Surrogate-model predictions

Formula & Space group & Case & Theory & Remark & Result \\
\hline
HfZrO4 & Pc & nearest-neighbor pair of a Cu_i interstitial and Ag substituting for Zr, an ordered alloy & estimated HSE06 & shallow levels aren't counted & transition level above valence band (-1/-2) 3.06 eV \\
4H-SiC & - & Cu_i interstitial beside an extra, interstitial copper atom & ML-predicted HSE06 & shallow levels aren't counted & +2/0 thermodynamic level (from VBM) 1.98 eV \\
monoclinic HfO2 & - & interstitial C next to interstitial K & ML-estimated HSE06 & shallow levels aren't counted & +1/-1 level relative to the VBM 3.32 eV \\
β-Si3N4 & - & As on N's site next to P on Si's site & estimated HSE06 & shallow levels aren't counted & -1/-3 level, VBM-referenced 4.96 eV \\